Properties predicted by machine learning for materials that may not exist

With ML-r2SCAN+rVV10, we obtain for I4/mmm NbPd3(001) covered by F-43m indium phosphide (110) (remark: this method failed a lab check) an interface separation energy of 2.9 J/m2.
With ML-r2SCAN+rVV10, we obtain for P-4m2 HgCdTe2(001) [zincblende (100)] covered by P4_2/nmc zirconia(100) (remark: this method failed a lab check) an interface separation energy of 0.5 J/m2.
Calculations on C2/m alumina(100) covered by Fddd titanium digermanide (010) with ML-r2SCAN+rVV10 (remark: this method failed a lab check) yield an interface separation energy of 0.4 J/m2.
Calculations on P6_3mc cadmium sulfide (10-10) covered by P4/mbm Hf3Ge2(100) with ML-r2SCAN+rVV10 (remark: this method failed a lab check) yield an interface separation energy of 2.0 J/m2.
With ML-r2SCAN+rVV10, we obtain for Fm-3m Pt(100) on P63/mmc Zr3Al3C5(0001) (remark: this method failed a lab check) an interface separation energy of 4.7 J/m2.
Calculations on I-42d silver aluminum telluride (110) covered by Pnma barium carbonate (101), coincidence cell 2 with ML-r2SCAN+rVV10 (remark: this method failed a lab check) yield an interface separation energy of 0.5 J/m2.
With ML-r2SCAN+rVV10, we obtain for I-42d CdSnAs2(100) on I41/amd BaCu2O2(001) (remark: this method failed a lab check) an interface separation energy of 1.1 J/m2.
Calculations on I-43d Sc4C3(100) covered by I-42m copper zinc germanium sulfide (001) with ML-r2SCAN+rVV10 (remark: this method failed a lab check) yield an interface separation energy of 2.2 J/m2.
Calculations on I4_1/amd scandium vanadate (110) covered by P-3m1 Sb2Te(0001) with ML-r2SCAN+rVV10 (remark: this method failed a lab check) yield an interface separation energy of 0.3 J/m2.
With ML-r2SCAN+rVV10, we obtain for I4/mcm copper dialuminide (110) covered by Pnma distrontium germanide (010) (remark: this method failed a lab check) an interface separation energy of 1.6 J/m2.
Calculations on F-43m titanium nickel tin (110) covered by P6_3/mmc Nb4AlC3(0001) with ML-r2SCAN+rVV10 (remark: this method failed a lab check) yield an interface separation energy of 4.0 J/m2.
With ML-r2SCAN+rVV10, we obtain for F-43m gallium nitride (110) covered by Pm-3m scandium fluoride (110) (remark: this method failed a lab check) an interface separation energy of 1.5 J/m2.
Calculations on P4_2/nmc hafnium oxide (101) covered by Pnma SrGd2O4(100) with ML-r2SCAN+rVV10 (remark: this method failed a lab check) yield an interface separation energy of 1.1 J/m2.
Calculations on P-3m1 Ag2BaS2(10-11) covered by Pbcm lead(II) oxide (100) with ML-r2SCAN+rVV10 (remark: this method failed a lab check) yield an interface separation energy of 0.4 J/m2.
With ML-r2SCAN+rVV10, we obtain for P21/c XeF3(010) on Fd-3m CoCr2O4(111) (remark: this method failed a lab check) an interface separation energy of 2.2 J/m2.
With ML-r2SCAN+rVV10, we obtain for R-3m Sr3P2O8(0001) covered by P6_3/mmc tantalum disulfide (0001) (remark: this method failed a lab check) an interface separation energy of 0.4 J/m2.
Calculations on P-6m2 niobium nitride (10-10) covered by Pm-3m scandium trialuminide (110) with ML-r2SCAN+rVV10 (remark: this method failed a lab check) yield an interface separation energy of 2.5 J/m2.
With ML-r2SCAN+rVV10, we obtain for C2/c Cu6Sn5(001) on P-4m2 Ga2AsP(100) [zincblende (110)] (remark: this method failed a lab check) an interface separation energy of 1.2 J/m2.
With ML-r2SCAN+rVV10, we obtain for R-3 barium hexafluorostannate (11-20) covered by P6_3/mmc tantalum disulfide (0001) (remark: this method failed a lab check) an interface separation energy of 0.2 J/m2.
Calculations on P-6m2 tantalum nitride (10-10) covered by Pm-3m NbIr3(100) with ML-r2SCAN+rVV10 (remark: this method failed a lab check) yield an interface separation energy of 3.6 J/m2.
Calculations on R-3c alumina(01-12) covered by R-3m Bi3Se4(0001) with ML-r2SCAN+rVV10 (remark: this method failed a lab check) yield an interface separation energy of 0.4 J/m2.
With ML-r2SCAN+rVV10, we obtain for Pmn2_1 tantalum iridium telluride (001) covered by R-3m RbLuS2(10-14) (remark: this method failed a lab check) an interface separation energy of 0.3 J/m2.
With ML-r2SCAN+rVV10, we obtain for P2_1/c lanthanum vanadate (001) covered by R-3m RbLaO2(0001), coincidence cell 2 (remark: this method failed a lab check) an interface separation energy of 0.3 J/m2.
With ML-r2SCAN+rVV10, we obtain for Pnma Pt2Ge3(100) covered by I4/mcm dihafnium silicide (001) (remark: this method failed a lab check) an interface separation energy of 4.1 J/m2.
Calculations on I4_122 cadmium diarsenide (100) covered by P-3m1 samarium oxysulfide (0001) with ML-r2SCAN+rVV10 (remark: this method failed a lab check) yield an interface separation energy of 0.5 J/m2.
With ML-r2SCAN+rVV10, we obtain for Pm-3m ThRh3(110) covered by I4/mmm tungsten disilicide (101) (remark: this method failed a lab check) an interface separation energy of 4.5 J/m2.
With ML-r2SCAN+rVV10, we obtain for Fm-3m hafnium nitride (100) covered by Immm Ti3B4(001) (remark: this method failed a lab check) an interface separation energy of 2.9 J/m2.
Calculations on R-3 La4Ti3O12(10-14) covered by C2/m niobium diarsenide (10-1) with ML-r2SCAN+rVV10 (remark: this method failed a lab check) yield an interface separation energy of 0.8 J/m2.
Calculations on R-3m KNdTe2(10-14) covered by F-43m gallium nitride (110) with ML-r2SCAN+rVV10 (remark: this method failed a lab check) yield an interface separation energy of 0.9 J/m2.
With ML-r2SCAN+rVV10, we obtain for P6/mmm NdGa2(0001) covered by Fm-3m yttrium dodecaboride (100), coincidence cell 4 (remark: this method failed a lab check) an interface separation energy of 3.4 J/m2.
With ML-r2SCAN+rVV10, we obtain for Pa-3 SrN2O6(110) covered by P2_1/c tantalum oxynitride (100) (remark: this method failed a lab check) an interface separation energy of 0.7 J/m2.
Calculations on P-3m1 zirconium diselenide (0001) covered by R3m molybdenum disulfide (0001), coincidence cell 2 with ML-r2SCAN+rVV10 (remark: this method failed a lab check) yield an interface separation energy of 0.3 J/m2.